Estimates, from a fitted model

For each compound: ML-estimated mean atomic volume [Å³]; ML-estimated shear modulus [GPa]
Dy4Ga2O9 | 13.88, 65
Ba2CaO8P2 | 13.90, 41.2
Pt0.1Ga0.9As | 22.0, 41.3
Li5Na4Nd5O14Ti | 12.43, 54
LaNa2O9RbS2 | 14.12, 26.4
KIn0.7Ga0.3Mo2O8 | 16.82, 17.8
CrNb4OS2 | 15.00, 85
CoNbS2 | 15.61, 56
BaNiPr2S5 | 23.1, 34.3
C3W2 | 9.69, 303
BiNaOSe | 20.6, 23.4
AgB5H9I3N | 15.38, 5.4
H10C3BrSeO | 10.82, 6.8
C2Ca2I4O3 | 26.4, 9.7
SAgF7 (space group Pnma) | 14.57, 4.17
ZnH4C6S2Cl2 (space group Pm) | 15.09, 5.8
TaNi2H4 | 7.16, 68
BaCr2MgO7 | 14.51, 27.0
C5H6Cl2SnI2N2 | 17.59, 5.00
CuFeNiO11P2 | 12.48, 32.1
As2Bi2Ca3O13Se | 14.49, 29.6
O6RhSr2Zr | 12.90, 62
orthorhombic C4Co2Mo (space group Immm) | 9.02, 133
BrFe2O9S3 | 14.24, 24.2
Ge6H2I4KN2O4 | 23.3, 11.2
Tm3P | 25.3, 37.2
Na2W0.3Te0.7O6H4 | 10.86, 17.4
AgH6IN2STi3 | 12.81, 25.4
AuGe3La2 | 23.4, 40.5
F3Rb2S2V | 21.6, 10.6
F6Rb2Ru | 16.58, 12.4
tetragonal S4SiSn (space group I-4) | 24.4, 13.2